Estimates, from a fitted model

Columns: ML-estimated average atomic volume [Å³]; ML-estimated room-temperature thermal conductivity [W m⁻¹ K⁻¹]; ML-estimated enthalpy of formation [eV/atom]; ML-estimated elastic modulus [GPa]
CuZrO3 = 11.85 4.22 -2.6 151
Sb0.95As0.05ICl2F6 = 20.0 0.90 -1.6 16.7
Cs3SnHF8 (C2/c) = 19.51 0.76 -2.8 23.0
GdP2H2CO6 (No. 12) = 11.96 2.49 -2.2 66
K2InSO4F3 = 15.53 1.26 -2.3 39.6
TlEuSe2 = 28.7 0.95 -1.4 48.7
BaSiHg = 29.2 1.47 -0.46 65
BaSeF6 (No. 43) = 15.67 1.00 -2.7 37.6
AgAlH8C4Cl4 = 14.69 1.30 -0.43 11.3
Zn0.92Cu0.08O = 11.81 13.0 -1.7 118
Cs2NaAg3C6N6 = 22.9 0.93 0.03 22.0
CaNiSn = 21.3 16.4 -0.51 80
C2H6P0.96As0.04O3 = 9.40 2.42 -0.77 16.5
Ta5Rh2In4 = 18.24 11.0 -0.23 195
CaZrSi2S7 = 22.2 1.25 -1.4 58
HoNbZr4 = 23.4 11.8 -0.08 86